Estimates for ideal, clean interfaces

| Formula | Theory | Remark | Interfacial work of separation [J m⁻²] |
|---|---|---|---|
| tantalum ditelluride (20-1) [C2/m]/dicobalt boride (110) [I4/mcm] interface | surrogate r²SCAN+rVV10 | - | 1.83 |
| W(110) on Li3PO4(110) (lithiophosphate structure) | surrogate r²SCAN+rVV10 | this method failed a lab check: a work of adhesion's change between two substrates | 0.6 |